Surrogate-model predictions for materials that may not exist:

ML-r2SCAN run on Sc4RhNi2Au (R-3m) finished: bulk resistivity × electron mean free path = 10.5 ×10⁻¹⁶ Ω m²